Rough figures, taken from calculations and perturbed at random

- monoclinic HfO2, complex of a Ca_Hf substitution and nitrogen in place of one oxygen atom: approximate HSE06 ε(0/-2) above the valence band maximum 2.44 eV
- SiO2 in P3221, interstitial Mg in the +2 charge state, α-quartz: approximate HSE06 activation energy for migration (along [0 0 1]) 0.08 eV
- Si2N2O in Cmc21, Cr migration by the interstitial mechanism, orthorhombic, charge +1, unpaired electrons: 5: approximate r2SCAN migration barrier (along [0 0 1]) 0.44 eV
- HfSiO4 in I41/amd, silicon atom occupying a hafnium site beside a silicon atom occupying a hafnium site: approximate HSE06 (remark: Si_Hf–Si_Hf(+4) may not be converged) +4/+3 level, VBM-referenced 0.09 eV
- zinc-blende GaAs, vacant Ga site and Si on the As sublattice side by side: approximate HSE06 (remark: Si_As–v_Ga(0) can rearrange into a lower defect; Si_As–v_Ga can rearrange into a lower defect) 0/-2 charge-state transition energy above the VBM 0.51 eV
- CuAu-type InGaAs2, Te at a site normally held by As immediately neighbouring a vacancy on the In sublattice, an ordered alloy: approximate HSE06 (remark: v_In can rearrange into a lower defect) association energy for Te_As(+1) + v_In(-2) + e⁻ → Te_As–v_In(-2) 1.08 eV
- HfZrO4, Li on interstitial sites in the +1 charge state, ordered ferroelectric: approximate r2SCAN diffusion barrier (along [1 0 0]) 0.62 eV
- wurtzite AlN, Hf_Al substitution next to Li on the Al site: approximate HSE06 binding energy (positive if they attract) (Hf_Al(+1) + Li_Al(0) → Hf_Al–Li_Al(+1)) 0.2 eV
- silicon, Ga at a Si site paired with a Na_i interstitial: approximate HSE06 energy released by the reaction Ga_Si(-1) + Na_i(+1) → Ga_Si–Na_i(0) 0.48 eV
- β-Si3N4, Ti on Si's site next to interstitial H: approximate HSE06 transition level above valence band (-1/-2) 5.54 eV
- fluorite-type NiSi2, substitutional Ru on the Ni sublattice diffusing with a Ni vacancy: approximate r2SCAN (remark: The final single points moved r2SCAN's barrier by +0.33 eV, so it depends on the k-points, or on which electronic state a run finds; In r2SCAN the search met a form with two or more host atoms on other elements' sites, 2.3 eV under the path's top; The r2SCAN search in 96 sites also met a path whose top is at only about 3.0 eV) migration energy (in all three dimensions) 4.38 eV
- SiC, interstitial Cl atom in charge state -1, 3C: approximate r2SCAN (remark: At the lowest form or the saddle a carrier is only weakly bound, and spreads over much of the supercell) rate-limiting migration barrier (in all three dimensions) 1.51 eV
- wurtzite ZnO, zinc vacancy beside sulfur in place of one oxygen atom: approximate HSE06 (remark: S_O–v_Zn can rearrange into a lower defect) complex binding energy, S_O(0) + v_Zn(0) → S_O–v_Zn(0) 2.21 eV
- rock-salt MgO, B_Mg-Ti_Mg complex: approximate HSE06 (remark: B_Mg–Ti_Mg can rearrange into a lower defect) neutral binding energy 0.21 eV
- rutile GeO2, substitutional F on the O site and one Sb atom in place of a host Ge atom on neighbouring sites: approximate HSE06 binding energy of the +2 complex -0.72 eV
- monoclinic ZrO2, substitutional titanium on the zirconium sublattice beside a Sr_Zr substitution: approximate HSE06 charge transition level (-2/-3) below the conduction band minimum 1.25 eV